- ScNi2/AlGaAs2(001) contact: ML-r2SCAN with HSE06 band edges (remark: this method failed a lab check) Φ_Bn 0.7 eV
- Ti3Pt5 on N-terminated diamond(001): ML-r2SCAN with HSE06 band edges (remark: this method failed a lab check) Φ_Bn 3.4 eV
- W5Si3/InAlP2(110) contact: ML-r2SCAN with HSE06 band edges (remark: this method failed a lab check) Φ_Bn 1.0 eV
- Sn/3C-SiC(100) contact: ML-r2SCAN with HSE06 band edges (remark: this method failed a lab check) Φ_Bn 0.4 eV
- Nb3Ga2/Si(110) contact: ML-r2SCAN with HSE06 band edges (remark: this method failed a lab check) Φ_Bn 0.4 eV
- Ta2B/AlN(0001) contact: ML-r2SCAN with HSE06 band edges (remark: this method failed a lab check) Φ_Bn 2.5 eV
- NiZn/3C-SiC(110) contact: ML-r2SCAN with HSE06 band edges (remark: this method failed a lab check) Φ_Bn 0.7 eV
- YIr/4H-SiC(000-1) contact: ML-r2SCAN with HSE06 band edges (remark: this method failed a lab check) Φ_Bn 1.8 eV
- Gd5Si3/ZnTe(110) contact: ML-r2SCAN with HSE06 band edges (remark: this method failed a lab check; 4f levels left out) Φ_Bn 0.7 eV
- Hf2Ni on c-BN(001): ML-r2SCAN with HSE06 band edges (remark: this method failed a lab check) Φ_Bn 3.3 eV
- Pd/Si(111) contact, with Sb segregation: ML-r2SCAN with HSE06 band edges (remark: this method failed a lab check) Φ_Bn 0.5 eV
- Be2Fe/ZnO(0001) contact: ML-r2SCAN with HSE06 band edges (remark: this method failed a lab check) Φ_Bn -0.9 eV
- Hf/GaN(0001) contact: ML-r2SCAN with HSE06 band edges (remark: this method failed a lab check) Φ_Bn 1.2 eV
- Mo3Os/AlGaAs2(001) contact: ML-r2SCAN with HSE06 band edges (remark: this method failed a lab check) Φ_Bn 0.9 eV
- Ru2B3/GaAs(100) contact: ML-r2SCAN with HSE06 band edges (remark: this method failed a lab check) Φ_Bn 0.6 eV
- ZrMo2 on InAlAs2(001): ML-r2SCAN with HSE06 band edges (remark: this method failed a lab check) Φ_Bn 0.5 eV
- RhSi/6H-SiC(000-1) contact: ML-r2SCAN with HSE06 band edges (remark: this method failed a lab check) Φ_Bn 1.3 eV
- Yb3Ge5/4H-SiC(000-1) contact: ML-r2SCAN with HSE06 band edges (remark: this method failed a lab check) Φ_Bn 2.5 eV
- PdCu on diamond(110): ML-r2SCAN with HSE06 band edges (remark: this method failed a lab check) Φ_Bn 4.0 eV
- Zr5Te4/GaSb(110) contact: ML-r2SCAN with HSE06 band edges (remark: this method failed a lab check) Φ_Bn 0.4 eV
- NbNi3 on AlN(000-1): ML-r2SCAN with HSE06 band edges (remark: this method failed a lab check) Φ_Bn 2.6 eV
- Fe on 4H-SiC(0001): ML-r2SCAN with HSE06 band edges (remark: this method failed a lab check) Φ_Bn 1.4 eV
- ScPt3/BP(001) contact: ML-r2SCAN with HSE06 band edges (remark: this method failed a lab check) Φ_Bn 1.1 eV
- PdCu/ZnSe(110) contact: ML-r2SCAN with HSE06 band edges (remark: this method failed a lab check) Φ_Bn 1.0 eV
- Ti2Pd/InP(100) contact: ML-r2SCAN with HSE06 band edges (remark: this method failed a lab check) Φ_Bn 0.3 eV
- Ti5Si3/GaN(000-1) contact: ML-r2SCAN with HSE06 band edges (remark: this method failed a lab check) Φ_Bn 0.8 eV
- TiGa3/Ge(110) contact: ML-r2SCAN with HSE06 band edges (remark: this method failed a lab check) Φ_Bn 0.5 eV
- IrSn/InGaAs2(110) contact: ML-r2SCAN with HSE06 band edges (remark: this method failed a lab check) Φ_Bn 0.0 eV
- GdSi on InAs(110): ML-r2SCAN with HSE06 band edges (remark: this method failed a lab check; 4f levels left out) Φ_Bn -0.5 eV
- Ni3Sb/InAlAs2(110) contact: ML-r2SCAN with HSE06 band edges (remark: this method failed a lab check) Φ_Bn 0.5 eV
- PtSn/O-terminated diamond(110) contact: ML-r2SCAN with HSE06 band edges (remark: this method failed a lab check) Φ_Bn 3.6 eV
- Sc3CoC4/β-Ga2O3(-201) contact: ML-r2SCAN with HSE06 band edges (remark: this method failed a lab check) Φ_Bn -0.3 eV